ML estimates for known or invented materials

Q: What does ML-r²SCAN+rVV10 with HSE06 band edges give for LaTe (100) [Fm-3m] on a Ga2AsP (100) [P-4m2] [zincblende (110)] substrate (remark: this method failed a lab check)?
A: The electron barrier is 1.06 eV.

Task: estimate the ML-r²SCAN+rVV10 with HSE06 band edges result for Cmcm ScGe(001) on Fm-3m ZrO2(111), fit 2 (remark: this method failed a lab check).
Answer: electron barrier 0.81 eV

Task: estimate the ML-r²SCAN+rVV10 with HSE06 band edges result for CuAl (10-1) [C2/m] on a RbF (100) [Fm-3m] substrate (remark: this method failed a lab check).
Answer: electron barrier 1.26 eV

Task: estimate the ML-r²SCAN+rVV10 with HSE06 band edges result for YSi2 (001) [I41/amd] on a Cu3NbS4 (100) [P-43m] substrate (remark: this method failed a lab check).
Answer: electron barrier 0.98 eV

Q: What does ML-r²SCAN+rVV10 with HSE06 band edges give for Ho (10-10) [P63/mmc] on a KLaO2 (10-14) [R-3m] substrate (remark: this method failed a lab check; 4f levels left out)?
A: The electron barrier is 0.78 eV.

Q: What does ML-r²SCAN+rVV10 with HSE06 band edges give for Cr3C2 (001) [Pnma] on a Sc2O2S (0001) [P63/mmc] substrate (remark: this method failed a lab check)?
A: The electron barrier is 0.83 eV.

Q: What does ML-r²SCAN+rVV10 with HSE06 band edges give for CoAl (110) [Pm-3m] on a Li2Te (111) [Fm-3m] substrate (remark: this method failed a lab check)?
A: The electron barrier is 1.30 eV.

Q: What does ML-r²SCAN+rVV10 with HSE06 band edges give for Fm-3m YB12(100) on P-3m1 CaCd2As2(0001) (remark: this method failed a lab check)?
A: The electron barrier is 0.47 eV.

Task: estimate the ML-r²SCAN+rVV10 with HSE06 band edges result for Zr (0001) [P63/mmc] on a MgGeN2 (010) [Pna21] substrate (remark: this method failed a lab check).
Answer: electron barrier 1.35 eV

Task: estimate the ML-r²SCAN+rVV10 with HSE06 band edges result for TiSi2 (010) [Fddd] on a GaGeTe (0001) [R-3m] substrate (remark: this method failed a lab check).
Answer: electron barrier 0.28 eV

Task: estimate the ML-r²SCAN+rVV10 with HSE06 band edges result for TiN (100) [Fm-3m] on a SrNb2O6 (101) [P21/c] substrate (remark: this method failed a lab check).
Answer: electron barrier 0.21 eV

Task: estimate the ML-r²SCAN+rVV10 with HSE06 band edges result for P-6m2 TaN(10-11) on Pna21 ZnSiN2(100) (remark: this method failed a lab check).
Answer: electron barrier 2.03 eV

Task: estimate the ML-r²SCAN+rVV10 with HSE06 band edges result for CuTe (001) [Pmmn] on an OsAs2 (101) [Pnnm] substrate (remark: this method failed a lab check).
Answer: electron barrier 0.83 eV

Task: estimate the ML-r²SCAN+rVV10 with HSE06 band edges result for Cmcm NiB(110) on P63/mmc WSe2(0001) (remark: this method failed a lab check).
Answer: electron barrier 0.57 eV

Task: estimate the ML-r²SCAN+rVV10 with HSE06 band edges result for NbIr (101) [P4/mmm] on a Ge4As2Te7 (0001) [R-3m] substrate (remark: this method failed a lab check).
Answer: electron barrier 0.09 eV

Q: What does ML-r²SCAN+rVV10 with HSE06 band edges give for Pm-3n Nb3Pt(100) on F-43m GaSb(111)A (remark: this method failed a lab check)?
A: The electron barrier is 0.50 eV.

Q: What does ML-r²SCAN+rVV10 with HSE06 band edges give for NbRh3 (110) [Pm-3m] on a Bi4Ge3O12 (110) [I-43d] substrate (remark: this method failed a lab check)?
A: The electron barrier is 1.88 eV.

Task: estimate the ML-r²SCAN+rVV10 with HSE06 band edges result for ScSi (010) [Cmcm] on a SrGa4O7 (001) [C2/c] substrate (remark: this method failed a lab check).
Answer: electron barrier 0.40 eV

Q: What does ML-r²SCAN+rVV10 with HSE06 band edges give for Fe (100) [Im-3m] on an Y2Si2O7 (110) [C2/m] substrate (remark: this method failed a lab check)?
A: The electron barrier is 1.79 eV.

Q: What does ML-r²SCAN+rVV10 with HSE06 band edges give for CoSi (100) [P213] on a Zn2GeO4 (001) [Imma] [spinel (100)] substrate (remark: this method failed a lab check)?
A: The electron barrier is 0.49 eV.

Q: What does ML-r²SCAN+rVV10 with HSE06 band edges give for TiW (100) [Fd-3m] [bcc (100)] on a Bi12GeO20 (110) [I23] substrate (remark: this method failed a lab check)?
A: The electron barrier is 1.01 eV.

Task: estimate the ML-r²SCAN+rVV10 with HSE06 band edges result for Ti (0001) [P63/mmc] on a SrBiO3 (10-1) [P21/c] substrate (remark: this method failed a lab check).
Answer: electron barrier -0.23 eV

Q: What does ML-r²SCAN+rVV10 with HSE06 band edges give for TaN (100) [Fm-3m] on a KTbS2 (0001) [R-3m] substrate, coincidence cell 3 (remark: this method failed a lab check; 4f levels left out)?
A: The electron barrier is 2.70 eV.

Task: estimate the ML-r²SCAN+rVV10 with HSE06 band edges result for Co2Si (100) [Pnma] on a MgO (100) [Fm-3m] substrate (remark: this method failed a lab check).
Answer: electron barrier 3.07 eV